Estimated by a model fitted to DFT

- rhombohedral KNdTe₂ (101̄1)/monoclinic Ag₂ZnSiO₄ (010) junction: ML-estimated r²SCAN+rVV10 work per unit area to separate the interface into two free surfaces 0.8 J/m^2
- graphite-structured C (0001)/W (110) interface: ML-estimated r²SCAN+rVV10 (remark: this method failed its lab check) reversible work per unit area to separate the interface into two free surfaces 0.7 J/m^2